Machine-learning estimates for materials that may not exist (not first-principles results):

- LaYNCl3 [C2/m]: ML-r²SCAN+rVV10 hole mass 4.0 m_e